* triclinic C10H7Br2IrO3S (P-1): ML-HSE06 hybrid DFT predicted band gap 3.15 eV
* hexagonal ruthenium (Ru) (P63/mmc), dilute-limit Si incorporation: ML-r2SCAN meta-GGA heat of solution from its element -0.48 eV
* hexagonal AlTiB4 (P6/mmm), single Ti ↔ B site swap, charge: 0: ML-r2SCAN meta-GGA energy to exchange two nearby atoms 6.38 eV
* crystalline V3Ta/amorphous ZrO2 stack, interfacial oxygen 7 nm⁻²: ML-r2SCAN meta-GGA (remark: a learned potential made the glass; this method failed a lab check) effective work function 3.88 eV
* rhombohedral PrCsF4 (R-3m): ML-r2SCAN+rVV10 electron effective mass 0.74 m_e
* BiInO3 (P21/c), (31-1) surface: ML-r2SCAN+U ionization potential 5.81 eV
* glassy 30.7Ta2O5–40.5HfO2–28.8TiO2 (mol%): ML-r2SCAN+rVV10 (remark: a learned potential made the glass) Young's modulus 111 GPa
* Ti5Ge3/CdZnTe2(001) Schottky contact: ML-r2SCAN with HSE06 band edges (remark: this method failed a lab check) electron barrier 0.77 eV
* tetragonal lutetium tantalate (LuTaO4) (I41/a), substitutional W on the Ta site: ML-r2SCAN with HSE06 band edges (remark: further charges may be stable) transition level above valence band (+1/0) 3.96 eV
* tetragonal Pb3Sn3Hf2O16 (P-42m), (103) surface plane: ML-r2SCAN meta-GGA ionization potential 7.14 eV
* monoclinic Cr2VTi6C7 (C2/m), (40-1) surface plane: ML-r2SCAN+rVV10 surface energy 2.28 J/m2
* glassy 50.7HfO2–22.4La2O3–14.9Y2O3–11.9Al2O3 (mol%): ML-r2SCAN+rVV10 (remark: a learned potential made the glass) formation energy -3.70 eV/atom
* glassy 69.5Ta2O5–30.5SnO2 (mol%): ML-r2SCAN meta-GGA (remark: a learned potential made the glass) static dielectric constant 17.8
* orthorhombic TcK3O4 (Pmn21), single Tc ↔ O site swap, charge: 0: ML-r2SCAN meta-GGA energy to exchange two nearby atoms 8.25 eV
* tetragonal Nb3KFr2P6O24 (I4/mmm): ML-r2SCAN meta-GGA formation energy -2.61 eV/atom
* crystalline W3Ir/amorphous ZrO2 stack, interfacial oxygen 2 nm⁻²: ML-r2SCAN meta-GGA (remark: a learned potential made the glass) unrelaxed work of separation 3.37 J/m²